{"formula": "La5AgTi2O7S5", "sg": "Pnma", "xc": "ML-HSE06", "estimated band-gap energy [eV]": 2.65}